Surrogate-model predictions

With ML-r2SCAN+rVV10, we obtain for Si (111) on a SrZnF<sub>4</sub> (112) substrate an interface separation energy of 1.57 J/m2.